Surrogate-model predictions

Cu(111)/LaAlO3(10−14) interface
functional: estimated r²SCAN+rVV10
remark: this method failed a lab check: a work of adhesion's change between two substrates
interfacial cleavage energy: 1.06 J/m²

Au(111)/RuSi(110) interface
functional: estimated r²SCAN+rVV10
remark: this method has passed no lab check, and failed one on pairs that react
interfacial cleavage energy: 2.43 J/m²

LuIr2(100) [Fd-3m] deposited on Sc4C3(100) [I-43d]
functional: estimated r²SCAN+rVV10
remark: this method failed a lab check: work of separation
work of separation (WoS): 3.56 J/m²

P-4m2 Ga2AsP(112) [zincblende (110)] on F-43m GaP(100)
functional: estimated r²SCAN+rVV10
work of separation (WoS): 1.52 J/m²

LaB6(111) [Pm-3m] deposited on NdZn(111) [Pm-3m]
functional: estimated r²SCAN+rVV10
work of separation (WoS): 2.18 J/m²

Co(0001) [P6_3/mmc] deposited on MnTe(0001) [P6_3/mmc]
functional: estimated r²SCAN+rVV10
remark: this method failed a lab check: work of separation
work of separation (WoS): 1.43 J/m²

MnIr(101) [P4/mmm] deposited on SiC2N4(111) [Pn-3m]
functional: estimated r²SCAN+rVV10
remark: this method failed a lab check: work of separation
work of separation (WoS): 1.47 J/m²

Pm-3m ZrRu(100) on Pnma BiCuS2(001)
functional: estimated r²SCAN+rVV10
remark: this method failed a lab check: work of separation
work of separation (WoS): 3.43 J/m²

Pt3Si(11-1) [C2/m] deposited on Ir(111) [Fm-3m]
functional: estimated r²SCAN+rVV10
work of separation (WoS): 4.14 J/m²

ScNiBi(110) [F-43m] deposited on ScPdSb(100) [F-43m]
functional: estimated r²SCAN+rVV10
work of separation (WoS): 1.68 J/m²

Pb(001) on IrO2(110) (rutile structure)
functional: estimated r²SCAN+rVV10
remark: this method has passed no lab check, and failed one on pairs that react
interfacial cleavage energy: 1.75 J/m²

TbZn(110) [Pm-3m] deposited on Ti2Se(100) [Pnnm]
functional: estimated r²SCAN+rVV10
work of separation (WoS): 2.69 J/m²

CuS(0001) [P6_3/mmc] deposited on IrGe4(10-11) [P3_121]
functional: estimated r²SCAN+rVV10
work of separation (WoS): 1.47 J/m²

Mo3Ga(110) [Pm-3n] deposited on LaPd3(100) [Pm-3m]
functional: estimated r²SCAN+rVV10
work of separation (WoS): 4.1 J/m²

WC(10-11) [P-6m2] deposited on TiAl(001) [P4/mmm]
functional: estimated r²SCAN+rVV10
work of separation (WoS): 5.15 J/m²

P-3m1 Ag2BaS2(0001) on P41212 TeO2(101)
functional: estimated r²SCAN+rVV10
work of separation (WoS): 0.49 J/m²

Co2FeAl(111) [Fm-3m] deposited on CoSn(10-10) [P6/mmm]
functional: estimated r²SCAN+rVV10
work of separation (WoS): 3.54 J/m²

InGaO3(0001) [P6_3/mmc] deposited on YPO4(110) [I4_1/amd]
functional: estimated r²SCAN+rVV10
work of separation (WoS): 0.99 J/m²

SnSe(100) [Pnma] deposited on RbSmS2(11-20) [R-3m]
functional: estimated r²SCAN+rVV10
work of separation (WoS): 0.53 J/m²

ZrRu(100) [Pm-3m] deposited on RuO2(100) [P4_2/mnm]
functional: estimated r²SCAN+rVV10
work of separation (WoS): 5.36 J/m²

Tl(0001)/AlN(11−20) interface
functional: estimated r²SCAN+rVV10
remark: this method failed its lab check
interfacial cleavage energy: 0.68 J/m²

TiIr3(100) [Pm-3m] deposited on Pt(100) [Fm-3m]
functional: estimated r²SCAN+rVV10
work of separation (WoS): 6.87 J/m²

Au(110) [Fm-3m] deposited on ScAlO3(100) [Pnma]
functional: estimated r²SCAN+rVV10
remark: this method failed a lab check: work of separation
work of separation (WoS): 1.09 J/m²

LiPd(10-10) [P-6m2] deposited on Li2CeP2(0001) [P-3m1]
functional: estimated r²SCAN+rVV10
remark: this method failed a lab check: work of separation
work of separation (WoS): 1.63 J/m²

Cr(110)/β-gallia-structured Ga2O3(010) interface
functional: estimated r²SCAN+rVV10
remark: this method failed a lab check: a work of adhesion's change between two substrates
interfacial cleavage energy: 3.1 J/m²

Zn(0001) [P6_3/mmc] deposited on SmSF(001) [P4/nmm]
functional: estimated r²SCAN+rVV10
remark: this method failed a lab check: work of separation
work of separation (WoS): 0.69 J/m²

ScAl3(111) [Pm-3m] deposited on CrSBr(001) [Pmmn]
functional: estimated r²SCAN+rVV10
remark: this method failed a lab check: work of separation
work of separation (WoS): 0.27 J/m²

Ta(110)/AlPO4(10−12) interface
functional: estimated r²SCAN+rVV10
remark: this method failed a lab check: a work of adhesion's change between two substrates
interfacial cleavage energy: 1.76 J/m²

CsPbBr3(110) [Pm-3m] deposited on ZnSe(100) [F-43m]
functional: estimated r²SCAN+rVV10
work of separation (WoS): 0.27 J/m²

ZrGe2(021) [Cmcm] deposited on TiAl(001) [P4/mmm]
functional: estimated r²SCAN+rVV10
work of separation (WoS): 3.64 J/m²

RbF(100) [Fm-3m] deposited on InAs(100) [F-43m]
functional: estimated r²SCAN+rVV10
work of separation (WoS): 0.4 J/m²

Pmmn RuB2(110) on Fm-3m SnTe(110)
functional: estimated r²SCAN+rVV10
remark: this method failed a lab check: work of separation
work of separation (WoS): 1.22 J/m²